Q: What does ML-RPBE give for Y3FeNi2Te8(141) surface (#46)?
A: The RPBE adsorption energy of CO is -0.88 eV.

Q: What does ML-RPBE give for the (001) surface of TlV4Zn6S11O3 (Fddd)?
A: The RPBE adsorption energy of H is -0.21 eV.

Task: estimate the ML model of the study of adsorption in HSE06+D4 (starting from r2SCAN's structures) result for Pd6AuIn(10-12) surface (#187).
Answer: energy change on hydrogen adsorption using the HSE06 hybrid functional with Grimme's D4 dispersion -0.78 eV

Q: What does ML-RPBE give for Nb2SiO(312) surface (#123)?
A: The RPBE adsorption energy of O is -1.54 eV.

Q: What does an ML model of the study of adsorption in HSE06 (starting from r2SCAN's structures) give for the (100) surface of CoSi (cobalt monosilicide) (#198)?
A: The CO adsorption energy (HSE06) is -1.87 eV.

Task: estimate the ML model of the study of adsorption in HSE06 (starting from r2SCAN's structures) result for ScZrC2(10-14) surface (#166).
Answer: E_ads(H) from HSE06 -1.74 eV

Task: estimate the ML-RPBE result for Ca2Ir2Al(011) surface (#71).
Answer: RPBE adsorption energy of N -0.19 eV

Task: estimate the ML-RPBE result for Sc7MoN8(111) surface (#225).
Answer: RPBE adsorption energy of COOH -2.09 eV